Properties predicted by machine learning for possibly hypothetical materials.

Calculations on Au₂La₈Si (space group C2/m, monoclinic) with ML-r²SCAN yield a shear modulus of 15 GPa.

Calculations on a Pt₃Sn₄Tc(0001) slab (space group P3̄m1, trigonal) with ML-r²SCAN yield a surface energy γ of 1.1 J/m^2.

Calculations on CaO₁₂Sc₄V₃ (space group P1̄, triclinic) with ML-r2SCAN+U and HSE06 yield a static k value of 29.

With ML-r²SCAN, we obtain for Ta in the Rh matrix (T = 850 K) a free energy of solute segregation to grain boundaries of -0.2 eV.